We used a machine-learned model to estimate what the named method would give for every value below; these are not calculations or measurements. Some random noise has been added.

Based on estimated r2SCAN+rVV10, the interfacial work of separation (both surfaces relaxed, impurity retained by the one that binds it more strongly) for Co(0001)/X2 oxyorthosilicate-type Y2SiO5(-111) with B at a coverage of 0.38 ML between film and substrate (remark: this method failed a lab check: a work of adhesion's change between two substrates) is estimated at 2.1 J/m².
Within the estimated HSE06 approximation, the complex binding energy (sum of the two neutral formation energies minus that of the neutral pair) for a single P atom replacing O immediately neighbouring P on the O sublattice in rock-salt MgO takes the value 0.9 eV.
For a defect pair in bixbyite In2O3 with P at a site normally held by O next to one vanadium atom in place of a host In atom, the complex binding energy (sum of the two neutral formation energies minus that of the neutral pair) expected from estimated HSE06 is 1.3 eV.
Turning to a complex of an extra C atom between lattice sites and the Co-on-Si substitution at nearest-neighbour separation in SiGe, ordered as zinc blende (the real alloy is random), the estimated HSE06 binding energy (cost of moving the two defects far apart, all species neutral) amounts to about 2.4 eV.
For the interface between In(101) and TiSi-ended Mn5Si3-type Ti5Si3(0001) containing F impurities at 1.2e15 cm⁻² (remark: not checked against measurements), we find the estimated r2SCAN interfacial work of separation to be 0.5 J/m2.
This section concerns one Ni atom in an interstitial position at the boundary between SiGe(110) and a film of TiSi (FeB type) (remark: an idealized interface), whose interfacial dopant segregation energy in estimated r2SCAN is -2.41 eV.
Based on estimated HSE06, the pair binding strength (energy by which the neutral pair lies below its separate neutral constituents) for monoclinic HfO2 containing Re at a site normally held by Hf and the S interstitial as nearest neighbours is estimated at about 1.83 eV.
The table lists the estimated r2SCAN relaxed work of adhesion for the interface between Hf(0001) and Pd2Si(11-21) (Fe2P structure) containing a sheet density of 4.7e14 C atoms per cm² (remark: not checked against measurements) as about 2.21 J/m2.
As for the interface between Ag(111) and TaN-ended Ta2N(11-21) (ε-Fe2N structure) containing 9.8 N atoms per square nanometre (remark: this method has passed no lab check, and failed one on pairs that react), the relaxed work of separation (cost per unit area of detaching the film, with the impurity on the more favourable face) with estimated r2SCAN+rVV10 comes out at 1.0 J/m2.
When an extra Nb atom between lattice sites immediately neighbouring the Ta_i defect in Ge is treated with estimated HSE06, the binding energy (cost of moving the two defects far apart, all species neutral) is 1.7 eV.
For the relaxed work of separation (cost per unit area of detaching the film, with the impurity on the more favourable face) for the Ru(0001)-on-Sr-ended SrSnO3(010) (orthorhombic perovskite structure) interface carrying S at an areal density of 6.1 nm^-2 (remark: not checked against measurements), the estimated r2SCAN value is about 0.2 J/m2.
For La(111) in contact with VB(101) (CrB structure) across an interface containing 1.62 ML of O (remark: not checked against measurements), we find the estimated r2SCAN film-substrate work of separation (including relaxation, with the impurity remaining on the surface where it is more stable) to be 0.8 J/m².
